Compound & Method & Remark & Formation energy E$_f$ [eV/atom] \\
\hline
amorphous gallium lutetium oxynitride (Lu/(Ga+Lu) = 0.23, N/(N+O) = 0.5) & ML-r²SCAN+rVV10 & a learned potential made the glass & -1.61 \\
amorphous La67Ta15Al11Si7 oxynitride with 11% N & ML-r²SCAN+rVV10 & a learned potential made the glass & -3.34 \\
amorphous In57Sn27Si16 oxide & ML-r²SCAN+rVV10 & a learned potential made the glass & -1.97 \\
amorphous La$_{0.46}$Si$_{0.41}$Ca$_{0.13}$O$_{1.64}$ & ML-r²SCAN+rVV10 & a learned potential made the glass & -3.46 \\
amorphous Ta72Te23Al5 oxide & ML-r²SCAN+rVV10 & a learned potential made the glass & -2.63 \\
amorphous Te37La22Hf21Nb20 oxide & ML-r²SCAN+rVV10 & a learned potential made the glass & -2.61 \\
amorphous silicon aluminum barium oxynitride (Al/(Si+Al+Ba) = 0.32, Ba/(Si+Al+Ba) = 0.2, N/(N+O) = 0.39) & ML-r²SCAN+rVV10 & a learned potential made the glass & -2.37 \\
amorphous hafnium zirconium oxynitride (Zr/(Hf+Zr) = 0.21, N/(N+O) = 0.41) & ML-r²SCAN+rVV10 & a learned potential made the glass & -2.86 \\
amorphous C66H22Si12 at 2.152 g/cm³ & ML-r²SCAN+rVV10 & a learned potential made the glass & 0.34 \\
amorphous Al$_{0.54}$Bi$_{0.42}$Pb$_{0.04}$O$_{1.48}$ & ML-r²SCAN+rVV10 & a learned potential made the glass & -2.34 \\
amorphous Sb59Ga5Se36 & ML-r²SCAN+rVV10 & a learned potential made the glass & -0.09 \\
amorphous Ta56Zr36Si8 oxide & ML-r²SCAN+rVV10 & a learned potential made the glass & -3.23 \\
amorphous Sn$_{0.62}$Sr$_{0.24}$Zn$_{0.14}$O$_{1.62}$ & ML-r²SCAN+rVV10 & a learned potential made the glass & -2.02 \\
amorphous hafnium zirconium oxynitride (Zr/(Hf+Zr) = 0.17, N/(N+O) = 0.41) & ML-r²SCAN+rVV10 & a learned potential made the glass & -2.86 \\
amorphous Hf76Y24 oxide & ML-r²SCAN+rVV10 & a learned potential made the glass & -3.77 \\
amorphous Al$_{0.64}$Hf$_{0.15}$Sc$_{0.15}$Si$_{0.06}$O$_{1.6}$ & ML-r²SCAN+rVV10 & a learned potential made the glass & -3.38 \\